Learned estimates of DFT results for known or invented materials.

DyFe₃Co₂ (101̄2) surface [P6/mmm, No. 191]; ML-RPBE; adsorption energy of H by RPBE -0.6 eV
Li₃GeSb₃Te₇ [R3, No. 146]; ML-r²SCAN+rVV10; hole mass 0.4 m_e
La₃RhSn (201) surface [Pnma, No. 62]; ML-r2SCAN; surface energy 0.8 J/m2
SrCd₂Bi₂Pb₃O₁₂ [Cm, No. 8]; ML-HSE06; predicted band gap 1.8 eV
ZrNb₂Ir (001) surface [P4₂/mmc, No. 131]; ML-r2SCAN; surface energy 2.5 J/m2
Sr2Zr2Ag4Hg2Se5S5 [C2/m]; ML-HSE06; predicted band gap 1.1 eV
Sn₃Se₄ (210) surface [Fd3̄m, No. 227]; ML-r²SCAN+rVV10; surface energy 0.3 J/m2
RbO₃ (rubidium ozonide) [Imm2, No. 44]; ML-r2SCAN; electron effective mass 10 m_e
glassy Hf₆₇Sb₇Se₂₆; ML-r²SCAN with HSE06's shift (remark: a learned potential made the glass; this method failed a lab check); predicted Tauc gap 2.6 eV
CdAl2SnN4 [Pc]; ML-r²SCAN+rVV10; bulk modulus 175 GPa
PtZn on amorphous Al2O3; ML-r2SCAN (remark: a learned potential made the glass); unrelaxed work of separation 1.3 J/m²
junction between In₀.₅Al₀.₃₁₂₅Ga₀.₁₈₇₅As and In₀.₁₂₅Al₀.₁₂₅Ga₀.₇₅Sb, strained to InP (001); ML-HSE06 + spin-orbit coupling (remark: this method failed a lab check); electron barrier from the first layer into the second 0.5 eV
non-crystalline B₈Fe₈₉Mg₃; ML-r2SCAN (remark: a learned potential made the glass); formation energy 0.1 eV/atom
Zr₂ScTi₂NbC₆ (102) surface [I4̄2m, No. 121]; ML-RPBE; adsorption energy of CO by RPBE -1.4 eV
Ca14Hf7Mg5Ti7VN33 [P-1]; ML-r2SCAN; electron effective mass 0.7 m_e
thallium bismuth telluride (0001) (R3̄m)/molybdenum ditelluride (0001) (P6₃/mmc); ML-r²SCAN+rVV10 with HSE06 band edges; valence offset (film less substrate) 0.8 eV
Pt₅SnSb (001) surface [P4/mmm, No. 123]; ML-r2SCAN; surface energy 1.0 J/m2
Cu2CoSiO5 [C2/m], (11-1) surface, from the bulk band edges; ML-HSE06; ionization potential 7.0 eV
amorphous Mg36Si30Ti18La16 oxide; ML-r2SCAN (remark: a learned potential made the glass); formation energy -3.1 eV/atom
Ge₁₅H₁₂Cl₂N₂O₂ [P1̄, No. 2]; ML-r²SCAN+rVV10; hole mass 1.6 m_e
RhSbO₄ (001) surface [Cmcm, No. 63]; ML-r²SCAN+U; surface energy 1.3 J/m2
Ca₃Al₂Si₃O₁₂ [Ia3̄d, No. 230], As_Al defect; ML-DD-RSH-CAM (remark: further charges may be stable); transition level above valence band (+1/0) 5.0 eV
magnesium oxide (100) (Fm3̄m)/aluminum arsenide (100) (F4̄3m); ML-r²SCAN+rVV10 with HSE06 band edges; valence offset (film less substrate) -3.2 eV
K₇Li₇TaNbO₁₂ [P1̄, No. 2], Li_Nb + Nb_Li antisite pair, charge: 0; ML-r2SCAN; energy to exchange two nearby atoms 1.9 eV
Ba₃Br₄ClF [P1, No. 1]; ML-r²SCAN+rVV10; mean lattice thermal conductivity with one isotope of each element at 300 K by the Boltzmann equation in r2SCAN 0.6 W/(m K)
VRhCo₂ [Pmma, No. 51]; ML-r2SCAN; resistivity at 300 K 21 μΩ cm
Bi12PdO20 [C2]; ML-r²SCAN+U and PBEsol+U; static dielectric constant 44
Mn₃Ga₂N [P4₁32, No. 213], neutral Vac_N defect, N-rich; ML-r2SCAN; formation energy 1.4 eV
ZrMn₆Al₆ [Imm2, No. 44]; ML-r2SCAN; predicted band gap 0.0 eV
K₂BaCeSe₄ [P2/m, No. 10]; ML-HSE06; predicted band gap 1.7 eV
Li₃Fe₂(VO₄)₃ [P2₁/c, No. 14]; ML-r²SCAN+U; predicted band gap 2.6 eV
ScAg₅Bi₄S₁₀ (011) surface [P2₁/m, No. 11]; ML-r²SCAN+rVV10; surface energy 0.5 J/m2